Surrogate-model predictions

When the 1NN complex of Sr substituting for Hf with an empty Hf lattice site in HfZrO4 in Pc (an ordered alloy) is calculated with estimated HSE06, the fixed-charge binding energy (q = -4) is 0.46 eV. We ran ML-predicted HSE06 on Cd on Si's site next to S on O's site in α-quartz SiO2 and found that its pair binding energy at total charge +3 is 6.4 eV. We ran estimated HSE06 on Se on the Si sublattice and the Li_i defect side by side in 4H-SiC in P63mc and found that its energy released by the reaction Se_Si(0) + Li_i(+1) + e⁻ → Se_Si–Li_i(0) is 1.05 eV. When a nearest-neighbor pair of a fluorine interstitial and yttrium at a gallium site in monoclinic Ga2O3 is calculated with ML-HSE06, the complex binding energy, Y_Ga(0) + F_i(0) → Y_Ga–F_i(0) is 0.62 eV. When a single Zr atom replacing Ge adjacent to W on the Ge sublattice in rutile GeO2 is calculated with surrogate HSE06, the binding energy with the Fermi level at mid-gap is 0.21 eV. We ran ML-HSE06 on the Y_Al-Mn_i pair in 2H-AlN and found that its binding energy (positive if they attract) (Fermi level at the valence band's top) is 0.08 eV. When a nearest-neighbor pair of a Sn_In substitution and Si at an O site in bixbyite In2O3 is calculated with estimated HSE06, the energy released by the reaction Si_O(+6) + Sn_In(+1) → Si_O–Sn_In(+7) is -1.91 eV. When an empty Zr lattice site and the Mn_i defect on neighbouring sites in monoclinic ZrO2 is calculated with ML-HSE06, the binding energy (positive if they attract) (v_Zr(-4) + Mn_i(0) → v_Zr–Mn_i(-4)) is 1.39 eV. When a complex of the C-on-O substitution and a single Y atom replacing La at nearest-neighbour separation in A-La2O3 is calculated with estimated HSE06, the binding energy (positive if they attract) (C_O(+4) + Y_La(0) → C_O–Y_La(+4)) is 0.55 eV. When Sn substituting for Mg adjacent to an extra Mn atom between lattice sites in MgO in Fm-3m is calculated with ML-estimated HSE06, the complex binding energy for total charge 0 is 0.72 eV. When a complex of one Nb atom in place of a host In atom and Ge occupying one Zn site at nearest-neighbour separation in InGaZnO4 in P2/m (an ordered alloy) is calculated with ML-predicted HSE06, the binding energy (positive if they attract) (Ge_Zn(+2) + Nb_In(+2) + 2 e⁻ → Ge_Zn–Nb_In(+2)) is -0.84 eV. We ran surrogate HSE06 on interstitial H paired with a Na interstitial in polar orthorhombic HfO2 and found that its binding energy associated with H_i(+1) + Na_i(+1) → H_i–Na_i(+2) is -0.08 eV. We ran ML-predicted HSE06 on W occupying one Ga site next to the O_As substitutional defect in cubic GaAs and found that its neutral complex dissociation energy is 1.43 eV. We ran estimated HSE06 on C on Si's site next to interstitial Cu in hafnon, HfSiO4 and found that its neutral complex dissociation energy is 2.26 eV. We ran ML-estimated HSE06 on the Ga_Ti-Sn_Ti complex in anatase (TiO2) and found that its binding energy (attraction positive) for Ga_Ti(0) + Sn_Ti(0) → Ga_Ti–Sn_Ti(0) is 0.06 eV. When one Ni atom in an interstitial position in the first coordination shell of an extra Li atom between lattice sites in corundum (Al2O3) is calculated with estimated HSE06, the complex binding energy for total charge 0 is 1.07 eV.